ZrPd8In7 (Pm-3m)
functional: ML-DFT (r2SCAN)
ΔH_f: -0.6 eV per atom

hexagonal Hf₄In₃ (No. 191), neutral In vacancy defect, In-rich
functional: ML-DFT (r2SCAN)
defect formation enthalpy ΔH_f: 2.3 eV

La3Ir4Si4 (Immm), (010) surface
functional: ML-DFT (r2SCAN)
workfunction: 3.6 eV

Sr2PdPt3Si4 (P-4m2)
functional: ML-DFT (r2SCAN)
plasma energy: 4.7 eV

tetragonal ZnHf₂S₄(112) (No. 115)
functional: ML-DFT (r2SCAN)
workfunction: 4.1 eV

Pb(111)/X1 oxyorthosilicate-type La₂SiO₅(1̄01) interface
functional: ML-r2SCAN+rVV10 with HSE06 band edges
barrier height Φ_Bn: 2.8 eV

Ti3AlC2 on AlGaN2(10-10)
functional: ML-DFT (r2SCAN)
interfacial energy γ: -1.6 J/m2

orthorhombic HoCuS₂ (No. 62)
functional: ML-hybrid DFT (HSE06)
high-frequency dielectric constant: 6.4

Li5Ge2BO8 (P1), interstitial O
functional: ML-r2SCAN with HSE06 band edges
remark: further charges may be stable
(0/-1) defect level above the top of the valence band: 3.3 eV

MgMnP4O12 (C2/c)
functional: ML-r2SCAN+U
remark: without LO-TO splitting
maximum zone-center phonon frequency (no LO-TO splitting): 1331 cm⁻¹

monoclinic Li₂Nb₃O₃(001) (No. 10)
functional: ML-DFT (r2SCAN)
surface energy σ: 0.7 J/m2

amorphous Fe70Ca23B7
functional: ML-DFT (r2SCAN)
remark: a learned potential made the glass; the modulus is about 15% above a fully relaxed glass's
tensile modulus: 65 GPa

InₓAl₁₋ₓAs (x = 0.6875)/InₓAl₁₋ₓAs (x = 0.75) heterostructure, pseudomorphic on In₀.₂₅Al₀.₇₅Sb(001)
functional: ML-HSE06 + spin-orbit coupling
remark: this method failed a lab check
conduction band offset of the second layer with respect to the first layer: -0.1 eV

S5Ga6 (P63/mcm), (10-10) surface
functional: ML-RPBE
energy of nitrogen adsorption with the revised Perdew–Burke–Ernzerhof (RPBE) functional: 1.3 eV

AcY14MgSc21Si29 (P3m1), (11-20) surface
functional: ML-DFT (r2SCAN)
surface energy σ: 1.4 J/m2

NaNi2Ge (P63/mmc)
functional: ML-DFT (r2SCAN)
ΔH_f: -0.1 eV per atom

CuTe₂Cl in bilayer form
functional: ML-r2SCAN+rVV10
remark: this method failed a lab check
energy per unit area required to separate the layers: 0.33 J/m2

hexagonal AlHf₄Sn₃ (No. 194)
functional: ML-DFT (r2SCAN)
Drude plasma frequency calculated with r2SCAN: 3.3 eV

amorphous Si57Al43 oxynitride with 46% N
functional: ML-r2SCAN+rVV10
remark: a learned potential made the glass
ΔE_form: -2.1 eV per atom

Ta₃W/HfSiO₄ interface
functional: ML-DFT (r2SCAN)
remark: a learned potential made the glass
unrelaxed work of separation: 2.3 J/m2

amorphous ZnO-ZrO₂-Ga₂O₃ (25.1 mol% ZrO₂ and 4.7 mol% Ga₂O₃, balance ZnO)
functional: ML-r2SCAN+rVV10
remark: a learned potential made the glass
tensile modulus: 102 GPa

cubic La₄Ti₂I (No. 227)
functional: ML-DFT (r2SCAN)
plasma energy: 1.7 eV

largely disordered CaOs/SiO₂ interface
functional: ML-DFT (r2SCAN)
remark: a learned potential made the glass; this method failed a lab check
gate electrode EWF: 3.0 eV

P63mc CdS(0001)A on P63/mmc MoSe2(0001)
functional: ML-r2SCAN+rVV10
remark: this method failed a lab check
work per unit area to separate the interface into two free surfaces: 0.4 J/m2